ML estimates for possibly hypothetical materials (not first-principles results)

## Rb2Na2UAg4Sb2Pb3 in Cmcm
ML-r²SCAN+rVV10 results
formation energy from the elements: -0.3 eV atom⁻¹